Estimates, from a fitted model

Columns: ML-estimated Debye temperature Θ_D [kelvins]; ML-estimated melting point [K]; ML-estimated formation energy [eV atom⁻¹]; ML-estimated incompressibility [gigapascals]
P0.7As0.3: 270 925 -0.03 29.3
Ag2SrGeSe4: 180 1119 -0.77 40.6
Co2SrGe9 (P6/mmm, hexagonal): 330 1025 -0.22 89
Ba0.39Sr0.61LaNiO4: 370 1811 -2.69 125
ErSi2Ir3: 340 2332 -0.97 222
Bi2Rh3.29Mo0.21S2: 200 1220 -0.40 102
K0.6PrTl0.4S2: 230 1528 -1.91 41.5
SiAuNi2: 270 1252 -0.31 186
Nb2TeAu2: 200 1492 -0.29 114
Ga5La (P6/mmm, hexagonal): 310 1087 -0.43 73
CdSmRbS3: 210 1412 -1.65 32.4
PbAg2: 150 787 0.05 71
BiK: 130 815 -0.44 16.6
YLu3Fe2B8C7: 550 2265 -0.49 173
Co4LaP12: 610 1602 -0.60 150
AlGe: 350 829 -0.05 69
FeCd2SiS5: 270 1318 -0.75 55
SnTmGe: 260 1401 -0.65 74
MnAl8Pm2 (P4/mmm, tetragonal): 440 1537 -0.41 85
BaTeSe3: 180 976 -1.01 26.2
Ge2W5C: 350 2133 0.03 290
TmAl1.9Ga0.1 (Fd-3m, cubic): 380 1669 -0.52 91
Mo1.02W0.98B (I4/mcm, tetragonal): 500 2689 -0.30 338
Ta0.2W0.8B2: 610 2602 -0.37 331
Yb3Sn5.6Pb1.4: 180 1101 -0.55 52
TaSe1.9Te0.1: 190 1598 -0.88 47.8
NdSiSCl3O7: 260 702 -2.00 28.6
Sr0.75Ba0.25 (Fm-3m): 130 987 -0.03 11.3
Rh4Zr3 (R-3, rhombohedral): 220 1660 -0.86 172
Sr0.25GeFe2.39Te2: 230 1130 -0.27 47.9
Se1.9S0.1Pd (P-3m1, trigonal): 200 985 -0.29 42.5
Pd2CdZr: 230 1583 -0.65 132